| Compound | Symmetry | System | Method | Remark | Result |
|---|---|---|---|---|---|
| lead bismuth sulfide (Pb2Bi2S5) | Pnma, #62 | (0 0 1)-oriented surface, from the bulk band edges | ML-HSE06 | - | ionisation energy 5.71 eV |
| PrGd3Sn6P8Ru2(10-14) | R3m, #160 | - | ML-r2SCAN | - | workfunction 4.16 eV |
| SrNiIn2 | Cmcm | - | ML-r2SCAN | - | direction-averaged coefficient of linear thermal expansion (CLTE) at 300 K 16.8 ppm/°C |
| a-Am0.6Ba0.4O1.3/GaN stack | - | - | ML-r²SCAN with hybrid band edges | a learned potential made the glass; this method failed a lab check | band offset CBM(Am0.6Ba0.4O1.3) − CBM(GaN) 1.15 eV |
| amorphous Co64Si36 oxide | - | - | an ML model of a learned potential | - | ρ 3.27 g/cc |
| amorphous S-Ga (18 at.% Ga, balance S) | - | - | ML-r²SCAN with HSE06's shift | a learned potential made the glass; this method failed a lab check | estimated Tauc gap energy E_T 2.02 eV |
| NbMo2Cr intermetallic | F-43m, #216 | - | ML-r2SCAN | - | B_0 213 GPa |
| orthorhombic Ca3SiO(110)/rhombohedral GeTe(11-20) stack, coincidence cell 2 | - | - | ML-r²SCAN+rVV10 | this method failed a lab check | W_sep 1.41 J m-2 |
| La6Y3AlGa2Te18 | I41md, #109 | - | ML-HSE06 | - | estimated band gap E_g 1.25 eV |
| indium tin antimonide (InSnSb3) | Pnma, #62 | - | ML-r2SCAN | - | ΔE_f -0.01 eV atom⁻¹ |
| vanadium chromium sulfide (VCr9S7) | P4mm, #99 | Cr_S + S_Cr antisite pair, charge: 0 | ML-r2SCAN | - | close anti-site pair energy 4.02 eV |
| β-Al0.5In0.5GaO3/β-Al0.5In0.25Ga1.25O3 on β-Al0.5Ga1.5O3(001) | - | - | an ML model of a dielectric-dependent hybrid with spin–orbit coupling | this method failed a lab check | band offset VBM(β-Al0.5In0.5GaO3) − VBM(β-Al0.5In0.25Ga1.25O3) 0.18 eV |
| tetragonal BiOBr(001)/monoclinic ScTaO4(110) heterojunction | - | - | ML-r²SCAN+rVV10 with HSE06 band edges | - | band offset VBM(BiOBr) − VBM(ScTaO4) 0.06 eV |
| potassium copper aluminum arsenide (KCu6AlAs2) | R-3m, #166 | - | ML-r2SCAN | - | estimated band gap E_g 0.00 eV |
| Zr(0001) on top of Si-ended Mo3Si(110) | - | - | ML-r²SCAN+rVV10 | this method failed a lab check | W_sep 4.07 J m-2 |
| Y5AuCa4 | Cm | neutral Ca vacancy, Ca-rich | ML-r2SCAN | - | ΔE_f 1.21 eV |
| InGaAs (In content 37.5%)/In0.1875Al0.8125As0.9375Sb0.0625 heterojunction, (110) orientation, at the in-plane lattice constant of InP | - | - | ML-HSE06 with spin–orbit coupling | this method failed a lab check | band offset CBM(In0.1875Al0.8125As0.9375Sb0.0625) − CBM(In0.375Ga0.625As) 0.85 eV |
| amorphous SiN0.695 (mass density 2.440 g cm⁻³) | - | - | ML-r²SCAN+rVV10 | a learned potential made the glass | modulus of elasticity 160 GPa |
| ZrBi/AlGaN2(10-10) stack | - | - | ML-r²SCAN with HSE06 band edges | this method failed a lab check | n-SBH 1.32 eV |
| WIr3 on 4H-SiC(0001) | - | - | ML-r²SCAN with HSE06 band edges | this method failed a lab check | n-SBH 2.01 eV |
| Bi | R-3m | dilute S solute | ML-r²SCAN+rVV10 | - | solution energy E_sol (elemental solute reference) 0.30 eV |
| Ta4Ti4FeCu2Ni | Pmmm, #47 | - | ML-r2SCAN | - | ω_p 3.02 eV |
| lutetium copper oxide (Lu4Cu4O9) | P21/m, #11 | - | ML-HSE06 | - | ΔE_f -2.39 eV atom⁻¹ |
| amorphous Ta80Al20 oxide | - | - | ML-r²SCAN with HSE06's shift | a learned potential made the glass; this method failed a lab check | estimated Tauc gap energy E_T 4.74 eV |